Machine-learning estimates, not calculations

* CdTe (F-43m), P in interstitial configuration carrying total charge -1, zinc-blende: estimated r2SCAN diffusion barrier 0.71 eV
* GaSb (F-43m), Re migration by the vacancy mechanism, zinc-blende, on Ga's site, paired with a vacancy of Ga, charge +3: ML-r2SCAN migration barrier 1.93 eV
* α-Al2O3, +1 state of substitutional As on the O sublattice diffusing with a O vacancy: ML-estimated HSE06 migration barrier 3.07 eV
* Si, Br on interstitial sites with charge -1, diamond-cubic: ML-predicted r2SCAN migration enthalpy 1.08 eV
* fluorite CaF2, 0 state of vacancy-assisted Se on F sites (with V_F): ML-predicted r2SCAN hopping barrier for long-range diffusion 2.34 eV
* ZrO2 (P42/nmc), Si migration by the vacancy mechanism, tetragonal, on O's site, paired with a vacancy of O, charge 0: estimated r2SCAN activation energy for migration 2.28 eV
* bulk 2H-WS2, mobile interstitial Sb carrying total charge +1: ML-estimated r2SCAN migration barrier 1.01 eV
* BAs (F-43m), Cu migration by the interstitial mechanism, zinc-blende, charge +2: estimated r2SCAN migration energy 1.39 eV
* ZnSe (F-43m), W_i in charge state +1, zinc-blende: ML-predicted r2SCAN migration enthalpy 0.67 eV